Estimated by a model fitted to DFT

At the ML-r2SCAN+rVV10 level, P63/mmc Tb(0001) with a P6/mmm ThIr5(0001) overlayer shows a work per unit area to separate the interface into two free surfaces of 5.6 J m⁻². At the ML-r2SCAN+rVV10 level, Pm-3m ZrRh3(100) on P42/mnm GeO2(100) (remark: this method failed a lab check: work of separation) shows a work per unit area to separate the interface into two free surfaces of 2.4 J m⁻². At the ML-r2SCAN+rVV10 level, Cmcm SrSn(010) with a P6/mmm FeSn(20-21) overlayer shows a work per unit area to separate the interface into two free surfaces of 1.1 J m⁻². According to ML-r2SCAN+rVV10, Pt3Sn(111) bonded to Re-terminated rhenium diboride-structured ReB2(0001) (remark: this method has passed no lab check, and failed one on pairs that react) has a reversible work per unit area to separate the interface into two free surfaces of 4.4 J m⁻². According to ML-r2SCAN+rVV10, Pnma Nb2C(201) with a Pm-3m TiTc(100) overlayer has a work per unit area to separate the interface into two free surfaces of 6 J m⁻². According to ML-r2SCAN+rVV10, P4/nmm BaHBr(001) with a P4132 Nb3Al2C(100) overlayer (remark: this method failed a lab check: work of separation) has a work per unit area to separate the interface into two free surfaces of 0.6 J m⁻². According to ML-r2SCAN+rVV10, Pbam Ru5Si3(010) with a P4/mmm MnPt(001) overlayer has a work per unit area to separate the interface into two free surfaces of 4.1 J m⁻². According to ML-r2SCAN+rVV10, I4/mmm Dy2O2Te(101) with a Fm-3m Rh(110) overlayer (remark: this method failed a lab check: work of separation) has a work per unit area to separate the interface into two free surfaces of 1.9 J m⁻².